At the ML-r²SCAN level, Co6ZnAl in P4/mmm shows a spectral width of the indefinite-permittivity range of 0.000 eV. According to ML-r²SCAN, ordered AlSb₀.₅P₀.₅ in I4̄2d, tetragonal has a hole Fröhlich coupling constant of 0.228. At the ML-r²SCAN level, Y₉Mg₂PaIn₁₆O₄₂ in P2₁/c, monoclinic (at a temperature of 300 K) shows a median phonon mean free path for heat conduction of 58 nm. At the ML-r2SCAN+rVV10 level, amorphous As₃₀Ga₄₄S₁₈Te₈ (remark: a learned potential made the glass) shows an average bond length of 2.457 Å. At the ML-r2SCAN shifted to the HSE06 gap level, Sr3(PO4)2 in Amm2 shows a c-axis refractive index at 589 nm of 1.67. According to ML-r2SCAN+U shifted to the HSE06 gap, LiSnMoO4 in Cmcm has a long-wavelength refractive index of 2.10. According to ML-r2SCAN+rVV10 shifted to the HSE06 gap, Na8H11LuO4 in P-1 has an Abbe's number of 29.7. At the ML-r2SCAN+U+rVV10 level, FrRbFeCl₄ in P1̄, triclinic shows a mdh* of 15.3 m₀. According to ML-r2SCAN+U, Lu2MnO4 in Cccm has a ferromagnetic stabilization energy relative to the lowest competing magnetic order of -29 meV per magnetic atom. At the ML-r²SCAN level, BRhGe₂ in P6̄2m, hexagonal shows a percentage of solar radiation absorbed by an opaque slab of 44.9 %. At the ML-r2SCAN shifted to the HSE06 gap level, Cs3Ra2AtO6 in C2/m shows a n at 589 nm of 2.03. According to ML-r²SCAN, KHfSc₄Al₃Sn₂ in P3̄m1, trigonal has a figure of merit ρ0λ of 28.6 ×10⁻¹⁶ Ω m². At the ML-r2SCAN with HSE06's shift level, amorphous C₆₄Ca₁₄Co₁₉H₃ (ρ = 2.698 g/cm³) (remark: a learned potential made the glass; this method failed a lab check) shows a refractive index n at λ = 633 nm of 2.77. According to ML-r²SCAN, HfRhNiZn in F4̄3m, cubic has an ε2^inter(0.75 eV) of 33.3. At the ML-r2SCAN+U level, Re₄O₅F₃ in P1, triclinic shows a volume per atom of 12.8 A^3/atom. At the ML-r2SCAN+rVV10 level, TaRuS₄ in P1, triclinic shows a mass per unit volume of 5.99 g/cm³. At the ML-r²SCAN level, LaY4In5 in P4/mmm shows a σ_abs/V for a small spherical nanoparticle in water at λ = 400–700 nm of 15.1 μm²/μm³. At the ML-r2SCAN+U level, barium diuranate in I4/mmm, tetragonal shows a widest phononic band gap of 26 cm^-1. According to ML-r2SCAN+U+rVV10 shifted to the HSE06 gap, Np3Mn2Ni3Pt2Cl30 in I4mm has a long-wavelength Δn of 0.064. At the ML-r²SCAN level, W₂NiPt₈ in C2/m, monoclinic shows a predicted band-gap energy (incl. SOC) of 0.00 eV. At the ML-r2SCAN+U level, Li₄Ho₃Cr₃V₂O₁₆ in P1̄, triclinic (remark: 4f moments left out) shows a largest site-resolved magnetic moment of 2.41 μ_B. According to ML-r²SCAN, TiPdCuGa in F4̄3m, cubic has an ε2^inter(1 eV) of 35.1. According to ML-r²SCAN, TiRh₄In₃ in I4/mmm, tetragonal has a Debye temperature (ΘD) of 345 K. According to ML-r2SCAN+rVV10, P213 RhSi(100) on I41/amd TiO2(112), fit 2 has an interface dipole of -0.71 eV. At the ML-r2SCAN+rVV10 level, LaIn3NiSb5 in P3 shows a largest site-resolved magnetic moment of 0.40 μ_B. At the ML-r2SCAN+rVV10 level, Li₂CdCaCl₆ in R3, rhombohedral shows an electron effective mass along [001] of 0.65 m₀. At the ML-r2SCAN shifted to the HSE06 gap level, KNaCaP₂O₇ in P2₁/c, monoclinic shows an ideal solar cell efficiency for a 0.5 μm thick absorber with direct absorption only of 0.0 %. According to ML-r²SCAN, VMnCo₂ in Fm3̄m, cubic has a modulus of elasticity of 268 GPa. According to ML-r²SCAN, pentalithium gallate in Pmmn, orthorhombic (at a temperature of 300 K) has a percentage contribution of tunneling to thermal conductivity of 8.4. According to ML-r2SCAN+rVV10, Lu5Nb3O15 in Pnc2 has a c-axis hole mass mh,c of 8.2 m₀. At the ML-r²SCAN level, YGdH₂O₄ in P3̄m1, trigonal shows an electron effective mass along [001] of 1.66 m₀. According to ML-r²SCAN, barium hexafluoroiridate(IV) in C2/m, monoclinic has a predicted bandgap volume deformation potential αV of 0.51 eV.